{"compound": "CdIn6SnP8", "space_group": "F-43m", "method": "ML-r²SCAN+rVV10", "electron effective mass [mₑ]": 0.08}
{"compound": "LiCr(AsO₄)F", "space_group": "P1̄, No. 2", "method": "ML-r²SCAN+U", "electron effective mass [mₑ]": 1.9}
{"compound": "C14H20N6O8S2Zn", "space_group": "P-1", "method": "ML-r²SCAN+rVV10", "electron effective mass [mₑ]": 8}
{"compound": "Tl₂CeAg₂Te₄", "space_group": "C2/m, No. 12", "method": "ML-r²SCAN+rVV10", "electron effective mass [mₑ]": 21}
{"compound": "ThBrF₃", "space_group": "Pnma, No. 62", "method": "ML-r2SCAN", "electron effective mass [mₑ]": 18}
{"compound": "Sr₄Bi₂O", "space_group": "I4mm, No. 107", "method": "ML-HSE06 + SOC", "electron effective mass [mₑ]": 0.22}
{"compound": "Y3AgSnTe7", "space_group": "P63", "method": "ML-r2SCAN", "electron effective mass [mₑ]": 0.5}
{"compound": "strontium phosphide (Sr₃P₂)", "space_group": "I4̄2d, No. 122", "method": "ML-r²SCAN+rVV10", "electron effective mass [mₑ]": 0.4}